{"formula": "B2 HoHg(110) on orthorhombic Ca2Ge(011)", "xc": "ML-r2SCAN+rVV10", "remark": "this method failed a lab check", "work of separation [J m-2]": 1.40}
{"formula": "orthorhombic Sr3Sn2O7(100) on TiO2(112) (I41/amd)", "xc": "ML-r2SCAN+rVV10", "remark": "this method failed a lab check", "work of separation [J m-2]": 0.81}
{"formula": "tetragonal TiAlN2(001) [rock salt (100)] on tetragonal Ba4Sb2O(001)", "xc": "ML-r2SCAN+rVV10", "remark": "this method failed a lab check", "work of separation [J m-2]": 0.72}
{"formula": "CrSi2-type NbGe2(10-10) on cubic TiN(100)", "xc": "ML-r2SCAN+rVV10", "remark": "this method failed a lab check", "work of separation [J m-2]": 1.82}
{"formula": "bct In(101) on tetragonal CuInS2(101)", "xc": "ML-r2SCAN+rVV10", "remark": "this method failed a lab check", "work of separation [J m-2]": 0.81}
{"formula": "Fm-3m Co(111) on Fm-3m YP(100)", "xc": "ML-r2SCAN+rVV10", "remark": "this method failed a lab check", "work of separation [J m-2]": 2.30}
{"formula": "P4/mmm TaRu(101) on P63/mmc C(0001)", "xc": "ML-r2SCAN+rVV10", "remark": "this method failed a lab check", "work of separation [J m-2]": 0.87}
{"formula": "monoclinic NbAs2(20-1) on cubic TaC(100)", "xc": "ML-r2SCAN+rVV10", "remark": "this method failed a lab check", "work of separation [J m-2]": 1.53}
{"formula": "orthorhombic CaAg(010) on fcc Cu(100), coincidence cell 3", "xc": "ML-r2SCAN+rVV10", "remark": "this method failed a lab check", "work of separation [J m-2]": 1.97}
{"formula": "tetragonal ZnSnAs2(100) on cubic RbH(100)", "xc": "ML-r2SCAN+rVV10", "remark": "this method failed a lab check", "work of separation [J m-2]": 0.63}
{"formula": "cubic SrS(100) on tetragonal AgAlS2(110)", "xc": "ML-r2SCAN+rVV10", "remark": "this method failed a lab check", "work of separation [J m-2]": 0.57}
{"formula": "cubic BaS(100) on cubic YN(100)", "xc": "ML-r2SCAN+rVV10", "remark": "this method failed a lab check", "work of separation [J m-2]": 0.52}
{"formula": "3C-Ag(100) on rhombohedral YOF(01-12)", "xc": "ML-r2SCAN+rVV10", "remark": "this method failed a lab check", "work of separation [J m-2]": 0.59}
{"formula": "Pm-3m CoAl(110) on P63mc GaN(11-20)", "xc": "ML-r2SCAN+rVV10", "remark": "this method failed a lab check", "work of separation [J m-2]": 2.09}
{"formula": "monoclinic Pd7Se2(001) on cuprite Cu2O(111), coincidence cell 2", "xc": "ML-r2SCAN+rVV10", "remark": "this method failed a lab check", "work of separation [J m-2]": 1.83}
{"formula": "I4/mmm Na2HgO2(001) on Pm-3m BaSnO3(100), fit 2", "xc": "ML-r2SCAN+rVV10", "remark": "this method failed a lab check", "work of separation [J m-2]": 1.23}